## Co2Mn2Ti2GeSi [P-4m2, tetragonal]
ML-r2SCAN meta-GGA results
shear elastic modulus: 144 GPa